Machine-learning estimates for known or invented materials (not simulated directly).

ScTi2Al3 in Imma | ML-r²SCAN | Pugh's ductility index (B/G): 1.48